However they are worded, all statements below give machine-learned estimates of the named method's results, not calculations or measurements. Some random noise has been added.

For the dopant-decorated vacancy In2SnV in diamond cubic Si (Fd-3m) (remark: all defects neutral), the ML-estimated HSE06 total vacancy-dopant binding energy is 4.27 eV.
With the ML-estimated HSE06 functional, the total cluster binding energy for a dopant-vacancy complex of composition N3SiV in diamond-cubic germanium (remark: all defects neutral) works out to about 5.3 eV.
The ML-estimated HSE06 result for the full dissociation energy (cost of separating the cluster into a vacancy and individual dopants, all neutral) of a cluster of two Al substituted next to a vacancy in diamond cubic Si (Fd-3m) is 2.9 eV.
ML-estimated r²SCAN | N at an interstitial site at the buried interface of TiSi-covered SiGe (001) (remark: an idealized interface) | interface segregation energy (lowest-energy interface site minus semiconductor bulk site) | -2.1 eV
Checked the ML-estimated HSE06 binding energy (positive if they attract) (between neutral defects) for a S atom occupying an O lattice site complexed with a Cl atom occupying an O lattice site in HfSiO4 (I41/amd) and got about 0.13 eV.
For a system consisting of a complex of substitutional nickel on the silicon site and cobalt in an interstitial position in zinc-blende Si0.5Ge0.5 (an ordered alloy), the ML-estimated HSE06 binding energy (positive if they attract) (between neutral defects) is 1.6 eV.
The binding energy of the complex (neutral pair from neutral constituents, energy cost of separating the pair) for a complex of an Al atom occupying a Zn lattice site and a Se atom occupying an O lattice site in InGaZnO₄ (No. 10, chemically ordered alloy), according to ML-estimated HSE06, is -0.5 eV.
